Formula & Space group & Theory & Formation energy [eV atom⁻¹] \\
\hline
Pd$_2$Ga & I4/mmm & ML-r2SCAN meta-GGA & -0.6 \\